Machine-learning estimates for known or invented materials (not first-principles results).

La2Ni3Cu in Fmmm | ML-DFT-r2SCAN | unscreened intraband plasma energy: 3.23 eV
rhombohedral Bi₄Te₂SeS₃ in R3̄m | ML-r²SCAN+rVV10 shifted to the HSE06 gap | 589 nm refractive index: 5.49
monoclinic Ta₁₃Mn₄Tc₃Ir in P2/m | ML-DFT-r2SCAN | density of states at the Fermi level: 0.357 per eV per atom
monoclinic trifluoroiodomethane in Pc | ML-r²SCAN+rVV10 | VB1–VB2 splitting: 0.018 eV
monoclinic PdTi₂Se₆ in C2/m | ML-r²SCAN+rVV10 | Im ε_inter at ħω = 1 eV: 11.9
tetragonal In₃CuF₇ in P4/mbm | ML-DFT-r2SCAN | ħω_p,min: 1.41 eV
triclinic NiVSi₂O₇ in P1 | ML-r²SCAN+U | ΔE to next CB (same spin): 0.08 eV
rhombohedral Mn₃Ni₄Co in R3̄m | ML-DFT-r2SCAN | Im ε_inter at ħω = 2 eV: 16.7